amorphous Sr₀.₄₈Si₀.₃₉Ti₀.₁₃Ox was studied in ML-r²SCAN (remark: a learned potential made the glass), where its predicted electronic gap counting tail states equals 3.61 eV.
Within ML-r²SCAN, monoclinic Zn₃Pd₂Ni (P2₁/m) is found to have a predicted bandgap energy of 0.00 eV.
Within ML-r²SCAN+U, monoclinic ZnBaP₂Se₇ (P2₁/c) (remark: without LO-TO splitting) is found to have a maximum zone-center phonon frequency (no LO-TO splitting) of 466 1/cm.
a Sn₂La₂O₇ gate dielectric on 4H-SiC was studied in ML-r²SCAN with hybrid band edges (remark: a learned potential made the glass; this method failed a lab check), where its conduction band offset of the insulator with respect to the semiconductor equals -0.90 eV.
Mg migration by the interstitial mechanism in Mg4Te3Se (P-43m) (charge: 2, path: the easiest) was studied in ML-r²SCAN+rVV10 on a learned potential's paths, where its migration energy barrier equals 0.75 eV.
Within ML-r²SCAN, ScTaNi2Al2 (C2/m) is found to have a predicted bandgap energy of 0.00 eV.
Within ML-r²SCAN, amorphous Hf-Si-Sr-O-N (cation ratio Hf:Si:Sr = 59:30:11, N/(N+O) = 0.55) (remark: a learned potential made the glass) is found to have an εs of 17.3.
The C–W exchange defect in rhombohedral W₂ScC₃ (R3m) (charge: 0) was studied in ML-r²SCAN, where its close anti-site pair energy equals 11.27 eV.
Within ML-r²SCAN, a neutral Mo vacancy in Cd3MoN4 (Pmn21) (Mo-rich) is found to have a formation energy of 7.13 eV.
the orthorhombic NiGe(011)/cubic ZnS(111)A interface, coincidence cell 2 was studied in ML-r²SCAN+rVV10 (remark: this method failed a lab check), where its work of interfacial separation equals 1.11 J/m2.
cubic GaPdPtMg (F4̄3m) was studied in ML-r²SCAN, where its formation energy per atom equals -0.76 eV/atom.
Within ML-r²SCAN, monoclinic PaBaRb₂S₄ (P2/m) is found to have a clamped-ion permittivity ε∞ computed with the r2SCAN functional of 4.39.
Within ML-r²SCAN, V2Be3Si (R-3m) is found to have a formation energy per atom of -0.43 eV/atom.
amorphous Al33Ti33Hf28Zr6 oxide was studied in ML-r²SCAN (remark: a learned potential made the glass), where its εs equals 18.2.
A neutral vacancy on the Si sublattice (V_{Si}) in orthorhombic CuPr₃Si₃ (Imm2) (Si-rich) was studied in ML-r²SCAN, where its formation energy equals 2.17 eV.
Within ML-r²SCAN+rVV10, amorphous Ba₀.₆₃Hf₀.₂Al₀.₁₇Ox (remark: a learned potential made the glass) is found to have a Young modulus of 54 GPa.
Within ML-r²SCAN+rVV10 with HSE06 band edges, the rhombohedral Ni₃C(011̄2)/trigonal CaMg₂N₂(0001) interface (remark: this method failed a lab check) is found to have an n-type Schottky barrier of 2.02 eV.
Within ML-r²SCAN, LaSF (P4/nmm) is found to have a predicted bandgap energy of 1.88 eV.
Within an ML model of a dielectric-dependent hybrid + spin-orbit coupling, the LaGa₀.₇₅Sc₀.₂₅O₃/K₀.₅Ag₀.₅TaO₃ heterojunction, pseudomorphic on Sr₀.₅Pb₀.₅Hf₀.₅Sn₀.₅O₃(001) (remark: this method failed a lab check) is found to have a conduction band offset of the second layer with respect to the first layer of -2.42 eV.
A vacancy on the Bi sublattice (V_{Bi}) in monoclinic BiInTe₅Se (P2₁) was studied in ML-r²SCAN+rVV10 with HSE06 band edges (remark: further charges may be stable), where its (+/0) defect level above the top of the valence band equals 0.27 eV.
the orthorhombic Ag₂SeO₄(001)/cubic PbSe(110) interface was studied in ML-r²SCAN+rVV10 (remark: this method failed a lab check), where its work of interfacial separation equals 0.80 J/m2.
Within ML-r²SCAN+rVV10 with HSE06 band edges, a film of orthorhombic GeSe(001) on rhombohedral BiI₃(011̄2) is found to have a valence band offset of the film with respect to the substrate of 1.56 eV.
monoclinic SnY₂Te₄ (C2/m) (calculated at 300 K) was studied in ML-r²SCAN+rVV10, where its lattice thermal conductivity κl in the absence of isotopic disorder equals 1.13 W/(m K).
Sr2Cu4InGe3 (P-4m2) was studied in ML-r²SCAN, where its plasma frequency equals 5.30 eV.
Within ML-r²SCAN+rVV10 with HSE06 band edges, P-421c Pd4Se(001) on R-3c GaBO3(10-14) (remark: this method failed a lab check) is found to have an n-type Schottky barrier of 2.26 eV.
Within ML-r²SCAN with HSE06's shift, amorphous Ge₀.₆₃B₀.₃₇Ox (remark: a learned potential made the glass; this method failed a lab check) is found to have a predicted Tauc band gap of 5.55 eV.
Within ML-r²SCAN+rVV10, the C15 ZrW₂(111)/tetragonal CuGaSe₂(101) interface (remark: this method failed a lab check) is found to have a work of interfacial separation of 3.01 J/m2.
A neutral vacancy on the N sublattice (V_{N}) in orthorhombic Ba₃PN (Pmc2₁) (N-rich) was studied in ML-r²SCAN, where its formation energy equals 1.79 eV.
monoclinic MgCd₃Te₄O₁₆ (P2) was studied in ML-r²SCAN, where its predicted bandgap energy equals 1.84 eV.
Within ML-r²SCAN, monoclinic Nb₂ScMgN₅ (P2/m) is found to have a formation energy per atom of -1.35 eV/atom.
the monoclinic Al₃Ca₂Cl₃F₁₀ (131) surface (C2/m) was studied in ML-r²SCAN, where its IP equals 7.55 eV.
Within ML-r²SCAN with HSE06 band edges, Cl at the O position (Cl_{O}) in tetragonal NbLuO₄ (I4₁/a) (in the growth limit that most favours this defect) (remark: further charges may be stable) is found to have a formation energy with the Fermi level at midgap of 1.37 eV.